# Machine-learning estimates

CuTlGeSe4 (I-4), Ge antisite on the Tl site (Ge(Tl)) / ML-HSE06 hybrid DFT (remark: further charges may be stable) / transition level above valence band (+1/0) 1.1 eV
body-centered cubic Ru, single nitrogen impurity atom / ML-r2SCAN meta-GGA / heat of solution from its element 2.0 eV